Estimates, from a fitted model

ML-estimated enthalpy of formation ΔH_f [eV/atom]:
cubic Mg6HfO8 (Fm-3m) is -3.22
K3AlO3 is -2.32
Na3WSRh3F16 is -2.29
NbMg2 is 0.02
AlCu3Se4 is -0.48
zirconium trihydride (ZrH3) is -0.40
AsNO is -0.47
Rb4PbO4 is -1.42
Rh3Si is -0.55
CsBrCl2 is -1.27
F6SrZr is -4.09
Li2Al is -0.13
RbTaSe3 is -1.10
CaSi3P3F5 is -2.19
Cs2RbNdCl6 is -2.46
Ge5Pb2S12 is -0.46
Ag3PSe3 is -0.15
Fe2S3 is -0.54
KBrO2F2 is -1.14
Rb2S7N8 is 0.18
Mn2O is -1.16
SnGeI4 is -0.38
Si3Co7 is -0.39
Te2In is -0.30
Cl0.02I0.98Tl is -0.66
orthorhombic CdP (Pnma) is -0.18
HfS is -1.60
NbS4 is -0.72
V2Ga is -0.21
RuW3 is 0.05
GaIO (Pmmn) is -1.47
monoclinic Na6Pb2O7 (P21) is -1.49